crystal, symmetry, case, functional, remark, result
Zr3Ta3FeGa2(10-10) surface, "P-62m, no. 189", -, ML-r²SCAN, -, work function Φ 3.96 eV
orthorhombic Sm2TiO5, -, -, ML-r²SCAN, -, optical permittivity ε_opt 4.20
Ba3Ta2O8, "C2/c, no. 15", 300 K, ML-r²SCAN, -, lattice thermal conductivity without isotope scattering 2.20 W/mK
amorphous Al46Si29Y25 oxide, -, -, ML-r²SCAN, a learned potential made the glass, estimated electronic gap counting tail states 4.48 eV
GeO2, "Pbcn, no. 60", carbon at the oxygen position, ML-DD-RSH-CAM, further charges may be stable, donor level (+/0) above Ev 3.16 eV
Ta2Al3Si2Pt(010) surface, "C2/c, no. 15", -, an ML model of the study of adsorption in HSE06+D4 (starting from r2SCAN+rVV10's structures), -, adsorption energy of sulfur from HSE06 with the D4 dispersion correction -2.43 eV
Cu3Au(111)/β-YF3-structured YF3(111) interface, -, -, ML-r2SCAN+rVV10 with HSE06 band edges, -, Schottky barrier height for electrons 4.40 eV
TiIn4Sb2Pd12, Cmmm, (111) surface, ML-r2SCAN+D4, -, work function Φ 4.48 eV
TaW2Mn5Ge4Si12, "P4/mmm, no. 123", -, ML-r²SCAN, -, enthalpy of formation -0.17 eV per atom
Sn, "C2/m, no. 12", dilute La impurity, ML-r2SCAN+rVV10, -, E_sol relative to the pure solute element -1.26 eV
OsP(10-10) surface, "P-6m2, no. 187", -, ML-GGA-PBEsol, -, surface energy σ 2.05 J/m^2
Cu2Al(10-11) surface, "P-3m1, no. 164", -, ML-r²SCAN, -, work function Φ 4.50 eV